Within ML-r2SCAN, a-Si₀.₅₉Ta₀.₄₁O₂.₂₀₅ (remark: a learned potential made the glass) is found to have a dielectric constant κ (static) of 8.
Within ML-r2SCAN+rVV10, YCdAsSe (C2/m) is found to have an average electron effective mass of 0.5 m_0.
YCo9Sn2 (P4/mbm) was studied in ML-r2SCAN, where its modulus of rigidity equals 48 GPa.
P on S's site in KDyS2 (R-3m) (in the growth that favours it most) was studied in ML-r2SCAN+rVV10 with HSE06 band edges (remark: further charges may be stable), where its energy of defect formation with the Fermi level at the gap centre equals 1.3 eV.
Within ML-r2SCAN, dilute-limit Ti incorporation in Ag (Fm3̄m) is found to have a heat of solution with respect to the pure elemental solute of 0.6 eV.
1L ZrS₃ on a ZrSiSe electrode was studied in ML-r2SCAN+rVV10 with HSE06 band edges (remark: this method failed a lab check), where its n-type Schottky barrier equals 0.3 eV.
Eu2GaO3F (P4/nmm) was studied in ML-HSE06, where its predicted E_gap equals 0.7 eV.
H-terminated diamond(110) covered by Hf₂Pd was studied in ML-r2SCAN with HSE06 band edges (remark: this method failed a lab check), where its n-type Schottky barrier equals 4.9 eV.